1. gadolinium oxide fluoride (GdOF) (P2$_1$): ML-r2SCAN and r2SCAN+rVV10 static dielectric constant 12.9
2. CuSr$_4$AsS$_3$ (P6$_3$/mmc): ML-r2SCAN and r2SCAN+rVV10 static dielectric constant 12.8
3. Ni$_3$Hg$_2$SbO$_8$ (P4$_3$2$_1$2): ML-r2SCAN+U and HSE06 static dielectric constant 12.8
4. TiGa$_5$Sc$_3$MgO$_{15}$ (C2/m): ML-r²SCAN static dielectric constant 21.5
5. Ti$_2$LuNaO$_6$ (Pmc2$_1$): ML-r2SCAN and HSE06 static dielectric constant 52.0
6. BiHSe$_2$O$_6$ (Cmc2$_1$): ML-r²SCAN static dielectric constant 12.6
7. ZrCu$_3$Rb$_2$F$_{12}$ (R$\bar{3}$m): ML-r2SCAN and HSE06 static dielectric constant 9.5
8. rubidium tribromide (RbBr$_3$) (Pnma): ML-r2SCAN and r2SCAN+rVV10 static dielectric constant 7.0
9. GdYb$_3$O$_6$ (P$\bar{3}$m1): ML-PBEsol+U static dielectric constant 17.2
10. Ba<sub>3</sub>ThAg<sub>2</sub>As<sub>2</sub>P<sub>2</sub> (P-1): ML-r²SCAN static dielectric constant 24.8
11. orthorhombic aluminium molybdate: ML-r2SCAN+U and HSE06 static dielectric constant 6.34
12. Tm$_3$Y$_2$Rb$_5$O$_{10}$ (P6$_3$/mmc): ML-r2SCAN and HSE06 static dielectric constant 13.3